Estimates for ideal, clean interfaces

| Crystal | Functional | Remark | W_sep [J/m2] |
|---|---|---|---|
| Pm-3m HfRu (111)/Fm-3m ZrN (100) interface | ML-estimated r²SCAN+rVV10 | - | 3.09 |
| Pm-3m LuMg (100)/P4/nmm ZrSiS (001) interface | ML-estimated r²SCAN+rVV10 | - | 2.39 |
| Fm-3m Cs2ZrCl6 (110)/P4/nmm LaOF (100) interface | ML-estimated r²SCAN+rVV10 | - | 0.29 |
| C2/m TiO(201) on Pm-3m SmRh(100) | ML-estimated r²SCAN+rVV10 | - | 3.49 |
| P2_12_12_1 Ag2SiO3 (010)/Pnnm RuSb2 (110) interface | ML-estimated r²SCAN+rVV10 | - | 1.36 |
| P6_3/mmc Dy (0001)/Fm-3m Co2MnSn (111) interface | ML-estimated r²SCAN+rVV10 | - | 3.84 |
| Au (001)/LiNbO3 (11−20) stack | ML-estimated r²SCAN+rVV10 | this method failed a lab check: a work of adhesion's change between two substrates | 0.67 |
| P63mc AlN(11-20) on Pnma SrCaSi(001) | ML-estimated r²SCAN+rVV10 | - | 1.09 |
| Pm-3m BaSnO3 (110)/C2/m BiSe2 (100) interface | ML-estimated r²SCAN+rVV10 | - | 1.4 |
| R32 Ni3S2(21-31) on Im-3m Ta(110) | ML-estimated r²SCAN+rVV10 | - | 3.49 |
| Pn-3m Ag2O(100) on Fd-3m Si(111) | ML-estimated r²SCAN+rVV10 | - | 3.72 |
| TiAl(101) on NiGe(210) (MnP structure) | ML-estimated r²SCAN+rVV10 | this method has passed no lab check, and failed one on pairs that react | 2.81 |